Estimates from a network trained on simulations for possibly hypothetical materials (not calculations):

Within ML-r2SCAN meta-GGA, HfMnAlIn in Cmm2 is found to have a formation energy from the elements of -0.23 eV/atom. Within ML-r²SCAN+rVV10, orthorhombic Ba₃WO₅Br₂ in Cmcm, No. 63 is found to have a formation energy from the elements of -2.90 eV/atom. Within ML-r2SCAN meta-GGA, tetragonal YIrZn₂C in P4/mmm, No. 123 is found to have a formation energy from the elements of -0.35 eV/atom. Within ML-r2SCAN meta-GGA, monoclinic PbNp₂Br₈ in C2/m, No. 12 is found to have a formation energy from the elements of -1.66 eV/atom.